{"compound": "amorphous Y55Al45 oxide", "method": "ML-r2SCAN+rVV10", "remark": "a learned potential made the glass", "formation energy [eV/atom]": -3.58}
{"compound": "glassy hafnium tantalum aluminum oxide (Hf0.45Ta0.44Al0.11O2.165)", "method": "ML-r2SCAN+rVV10", "remark": "a learned potential made the glass", "formation energy [eV/atom]": -3.35}
{"compound": "glassy lead zirconium oxide (Pb0.72Zr0.28O1.28)", "method": "ML-r2SCAN+rVV10", "remark": "a learned potential made the glass", "formation energy [eV/atom]": -2.07}
{"compound": "amorphous Mg60Pb31Se9", "method": "ML-r2SCAN+rVV10", "remark": "a learned potential made the glass", "formation energy [eV/atom]": -0.18}
{"compound": "glassy (Hf0.57Zr0.35Ti0.08)O2", "method": "ML-r2SCAN+rVV10", "remark": "a learned potential made the glass", "formation energy [eV/atom]": -3.68}
{"compound": "glassy lanthanum aluminum germanium oxide (La0.55Al0.26Ge0.19O1.595)", "method": "ML-r2SCAN+rVV10", "remark": "a learned potential made the glass", "formation energy [eV/atom]": -3.25}
{"compound": "glassy (In0.58La0.42)2O3", "method": "ML-r2SCAN+rVV10", "remark": "a learned potential made the glass", "formation energy [eV/atom]": -2.59}
{"compound": "glassy Se-Ge-Si-Te (25 at.% Ge, 24 at.% Si and 18 at.% Te, balance Se)", "method": "ML-r2SCAN+rVV10", "remark": "a learned potential made the glass", "formation energy [eV/atom]": -0.11}
{"compound": "glassy Te-Se-Ga (44 at.% Se and 9 at.% Ga, balance Te)", "method": "ML-r2SCAN+rVV10", "remark": "a learned potential made the glass", "formation energy [eV/atom]": -0.04}
{"compound": "glassy HfScON (21 at.% Hf, 19.4 at.% Sc, 36.3 at.% O and 23.2 at.% N)", "method": "ML-r2SCAN+rVV10", "remark": "a learned potential made the glass", "formation energy [eV/atom]": -2.96}
{"compound": "melt-quenched amorphous Zr-P-Co (9 at.% P and 8 at.% Co, balance Zr)", "method": "ML-r2SCAN", "remark": "a learned potential made the glass", "formation energy [eV/atom]": -0.22}
{"compound": "glassy barium aluminum niobium silicon oxide (Ba0.4Al0.32Nb0.19Si0.09O1.535)", "method": "ML-r2SCAN+rVV10", "remark": "a learned potential made the glass", "formation energy [eV/atom]": -3.19}
{"compound": "melt-quenched amorphous Fe-B-Si-Hf (12 at.% B, 10 at.% Si and 5 at.% Hf, balance Fe)", "method": "ML-r2SCAN", "remark": "a learned potential made the glass", "formation energy [eV/atom]": -0.03}
{"compound": "glassy Se-Ga-S (8 at.% Ga and 8 at.% S, balance Se)", "method": "ML-r2SCAN+rVV10", "remark": "a learned potential made the glass", "formation energy [eV/atom]": -0.03}
{"compound": "amorphous Al86Ti8Ta4Zr2 oxide", "method": "ML-r2SCAN+rVV10", "remark": "a learned potential made the glass", "formation energy [eV/atom]": -3.24}
{"compound": "amorphous Fe76B9Ge15", "method": "ML-r2SCAN", "remark": "a learned potential made the glass", "formation energy [eV/atom]": 0.05}